Surrogate-model predictions

We ran ML-r2SCAN+rVV10 on Cr3C2(100) deposited on KInTe2(110) (remark: this method failed a lab check: work of separation) and found that its W_sep is 2 J m-2.

We ran ML-r2SCAN+rVV10 on ScRh3(100) deposited on SrZnF4(001) (remark: this method failed a lab check: work of separation) and found that its W_sep is 1.4 J m-2.

We ran ML-r2SCAN+rVV10 on Ag2GeO3(001) deposited on Na2HgO2(110) and found that its W_sep is 0.9 J m-2.

When V3B2(201) deposited on ThRh3(110) is calculated with ML-r2SCAN+rVV10, the W_sep is 5.3 J m-2.

We ran ML-r2SCAN+rVV10 on MgCl2(0001) deposited on CuBSe2(110) and found that its W_sep is 0.2 J m-2.

We ran ML-r2SCAN+rVV10 on Hf(0001) deposited on Co2B(211) and found that its W_sep is 5.2 J m-2.

When Ti(10-11) deposited on CuBS2(110) is calculated with ML-r2SCAN+rVV10 (remark: this method failed a lab check: work of separation), the W_sep is 3.2 J m-2.

When Cr(111) deposited on TaB2(0001) is calculated with ML-r2SCAN+rVV10, the W_sep is 4.7 J m-2.

When P4/mmm NbRu(111) on P63/mmc Zn(0001) is calculated with ML-r2SCAN+rVV10, the W_sep is 3.5 J m-2.

When NdZn(110) deposited on NbIr(101) is calculated with ML-r2SCAN+rVV10, the W_sep is 3.1 J m-2.

We ran ML-r2SCAN+rVV10 on F-43m GaP(100) on Pnma GdScO3(100) and found that its W_sep is 1.2 J m-2.

When P42/nmc HfO2(101) on P-62m CaAgAs(0001) is calculated with ML-r2SCAN+rVV10, the W_sep is 1 J m-2.

We ran ML-r2SCAN+rVV10 on Fe(110) deposited on BaAg5(10-10) and found that its W_sep is 2.4 J m-2.

When V3Sb(111) deposited on CrGeTe3(0001) is calculated with ML-r2SCAN+rVV10 (remark: this method failed a lab check: work of separation), the W_sep is 2.2 J m-2.

When WB(112) deposited on cubic GaN(100) is calculated with ML-r2SCAN+rVV10 (remark: this method failed a lab check: work of separation), the W_sep is 4.7 J m-2.

We ran ML-r2SCAN+rVV10 on Mn2Au(001) deposited on AlNbO4(20-1) (remark: this method failed a lab check: work of separation) and found that its W_sep is 1.2 J m-2.